Machine-learning estimates, not calculations

ML-predicted r2SCAN+rVV10 gives rock-salt NaH(100) on a kesterite Cu2ZnGeTe4(001) substrate a work of separation per unit area of 0.65 J/m^2.

ML-predicted r2SCAN+rVV10 gives fcc Pt(111) on an orthorhombic Ca2Sn(100) substrate (remark: this method failed a lab check: work of separation) a work of separation per unit area of 2.65 J/m^2.

ML-predicted r2SCAN+rVV10 gives P63/mmc Zr2InN(0001) on Fm-3m Pt(110) a work of separation per unit area of 6.05 J/m^2.

ML-predicted r2SCAN+rVV10 gives tetragonal MoSi2(101) on a fcc Ag(110) substrate a work of separation per unit area of 2.5 J/m^2.

ML-predicted r2SCAN+rVV10 predicts that tetragonal MgF2(100) on a scheelite-type HfGeO4(001) substrate has a work of separation per unit area of 0.92 J/m^2.

ML-predicted r2SCAN+rVV10 gives Im-3m Na(110) on C2/m MgV2O6(001) (remark: this method failed a lab check: work of separation) a work of separation per unit area of 1.11 J/m^2.

ML-predicted r2SCAN+rVV10 predicts that cubic Cu3Au(100) on a SnSe(010) [Cmcm] substrate (remark: this method failed a lab check: work of separation) has a work of separation per unit area of 1.38 J/m^2.

ML-predicted r2SCAN+rVV10 gives a Ni(111)/CrB-structured NbB(010) stack (remark: this method has passed no lab check, and failed one on pairs that react) an interface separation energy of 4.66 J/m^2.

ML-predicted r2SCAN+rVV10 predicts that cubic LaH2(111) on a bcc W(111) substrate has a work of separation per unit area of 2.5 J/m^2.

ML-predicted r2SCAN+rVV10 predicts that Pm-3m HfRu(100) on I4/mmm Pt2Si(100) has a work of separation per unit area of 4.45 J/m^2.

ML-predicted r2SCAN+rVV10 gives hexagonal MgB2(10-10) on a Mn5Si3-type Y5Si3(10-10) substrate a work of separation per unit area of 4.19 J/m^2.

ML-predicted r2SCAN+rVV10 gives R-3m Bi2Se3(0001) on I4/mmm Sr4As2O(101) a work of separation per unit area of 0.59 J/m^2.

ML-predicted r2SCAN+rVV10 gives P4/mbm Nb3B2(111) on Fm-3m HfB12(111) a work of separation per unit area of 5.71 J/m^2.

ML-predicted r2SCAN+rVV10 gives hexagonal LaZn5(11-21) on a C40 NbGe2(10-10) substrate a work of separation per unit area of 2.55 J/m^2.

ML-predicted r2SCAN+rVV10 predicts that Pm-3m ScAl3(111) on Pm-3m ThRh3(111) has a work of separation per unit area of 4.02 J/m^2.

ML-predicted r2SCAN+rVV10 predicts that Im-3m Li(110) on I-42d CuInS2(110) (remark: this method failed a lab check: work of separation) has a work of separation per unit area of 1.69 J/m^2.